Ni2Pd4Al3 (Pm); ML-DFT (r2SCAN); bulk modulus B_0: 176 GPa
orthorhombic Sc₃CoP₂ (Pnma); ML-DFT (r2SCAN); bulk modulus B_0: 113 GPa
monoclinic Cs₃Y₂ScMo₆O₂₄ (P2/c); ML-DFT (r2SCAN); bulk modulus B_0: 34.1 GPa
Ba2IrHfO6 (Fm-3m); ML-DFT (r2SCAN); bulk modulus B_0: 183 GPa
Mg3GaNi4Bi3Pd (P2/m); ML-DFT (r2SCAN); bulk modulus B_0: 90 GPa
NbNiPt2 (I4/mmm); ML-r²SCAN+rVV10; bulk modulus B_0: 272 GPa
hexagonal HfReSi (P-62m); ML-DFT (r2SCAN); bulk modulus B_0: 233 GPa
rhombohedral RbTh₃C₄ (R-3m); ML-r²SCAN+rVV10; bulk modulus B_0: 76 GPa